Task: estimate the ML-DFT (r2SCAN) result for rubidium tin fluoride (Rb$_{2}$SnF$_{6}$) [P$\bar{3}$m1].
Answer: estimated E$_{gap}$ 6.56 eV

Q: What does an ML model of a dielectric-dependent hybrid+SOC give for β-AlIn0.25Ga0.75O3/β-AlGaO3 on β-Al0.5Ga1.5O3(−201) (remark: this method failed a lab check)?
A: The conduction band offset (β-AlGaO$_{3}$ relative to β-AlIn$_{0.25}$Ga$_{0.75}$O$_{3}$) is 0.22 eV.

Task: estimate the ML-r²SCAN+rVV10 with HSE06 band edges result for a hexagonal La(0001)/Ag$_{3}$AsSe$_{3}$(11$\bar{2}$0) Schottky contact (remark: this method failed a lab check).
Answer: electron barrier height 0.66 eV

Q: What does ML-r²SCAN+U give for V$_{P}$[0] in CaO$_{10}$P$_{2}$Ti$_{2}$ [P2$_{1}$/c] (P-rich growth conditions)?
A: The formation enthalpy is 12.80 eV.

Task: estimate the ML-DFT (r2SCAN) result for the a-SiO$_{2}$/Pt$_{3}$Pb interface (remark: a learned potential made the glass; this method failed a lab check).
Answer: effective gate work function φ$_{m}$,eff 4.30 eV

Q: What does ML-DFT (r2SCAN) give for a (10$\bar{1}$0) slab of B$_{2}$GeO$_{4}$ [R$\bar{3}$]?
A: The VBM depth below vacuum is 6.36 eV.

Task: estimate the ML-r²SCAN+rVV10 result for CaCdTe2 [R-3m] (remark: without LO-TO splitting).
Answer: highest optical phonon frequency at Γ 193 cm⁻¹

Task: estimate the ML-hybrid DFT (HSE06) result for Li2Si12O25 [P1] (remark: without LO-TO splitting).
Answer: highest optical phonon frequency at Γ 1294 cm⁻¹

Q: What does ML-hybrid DFT (HSE06) give for CaSbSe$_{4}$Y [P2$_{1}$]?
A: The estimated E$_{gap}$ is 1.46 eV.

Q: What does ML-r²SCAN+rVV10 give for a-Ta$_{0.57}$Al$_{0.27}$Zr$_{0.11}$Ca$_{0.05}$O$_{2.1}$ (remark: a learned potential made the glass)?
A: The E is 102 GPa.

Q: What does ML-r²SCAN+rVV10 give for C$_{12}$H$_{14}$Br$_{2}$F$_{2}$PdS [P$\bar{1}$]?
A: The heat of formation is -0.20 eV atom⁻¹.

Task: estimate the ML-r²SCAN+rVV10 with HSE06 band edges result for a ScNi$_{2}$(111)/cubic C(111) Schottky contact (remark: this method failed a lab check).
Answer: electron barrier height 4.24 eV